- Ge0.875Si0.125–MgS heterointerface, coherently strained to (001)-oriented GaAs: ML-HSE06 with spin–orbit coupling (remark: this method failed a lab check) electron barrier from the first layer into the second 0.5 eV
- SrMo2O7 in P21, Mo on Sr's site: ML-DFT-HSE06 (remark: further charges may be stable) transition level above valence band (+1/0) 4.1 eV
- Ba2SrIn2As4 in C2/m: ML-r2SCAN+rVV10 hole mass 0.6 m_e
- ScZn on Si(111): ML-DFT-r2SCAN interface energy 0.0 J/m²
- R-3m Sb(01-15) on Pnma SrCaGe(100): ML-r2SCAN+rVV10 with HSE06 band edges (remark: this method failed a lab check) electron barrier 0.6 eV
- Sr3CaAu in Cm, (0 0 1) surface plane: ML-DFT-r2SCAN surface energy 0.4 J/m²
- Ni2Sn4Po9 in P-1: ML-DFT-HSE06 estimated band gap 0.0 eV
- CdGa4As4Se in R3m, (11-20) surface: ML-r2SCAN+rVV10 ionization energy 5.4 eV
- Mo(111)/1L-ZrS2 junction: ML-r2SCAN+rVV10 with HSE06 band edges (remark: this method failed a lab check) electron barrier 0.5 eV
- In(101) on C(111) (diamond structure): ML-r2SCAN+rVV10 with HSE06 band edges electron barrier 3.8 eV
- Si(100) contacted by Hf5Si3: ML-DFT-r2SCAN interface energy 1.0 J/m²
- BaNiO3(11-20) covered by Ag3PO4(100), fit 2: ML-r2SCAN+rVV10 with HSE06 band edges valence offset (film less substrate) 0.9 eV
- Nb9AlSn6 in P4/mmm, pair of Nb_Al and Al_Nb antisite defects, charge: 0: ML-DFT-r2SCAN energy to exchange two nearby atoms 1.4 eV
- glassy Sb32Ge18Se43Te7: ML-r2SCAN+rVV10 (remark: a learned potential made the glass) formation energy -0.1 eV/atom
- Na3Ca2Br7 in I4/mmm: ML-r2SCAN+rVV10 hole mass 3.1 m_e
- amorphous Hf41Zr32Ta27 oxide: ML-r2SCAN+rVV10 (remark: a learned potential made the glass) Young's modulus 130 GPa